1. amorphous Si43Te57: ML-r²SCAN+rVV10 (remark: a learned potential made the glass) dens. 4.2 g/cm^3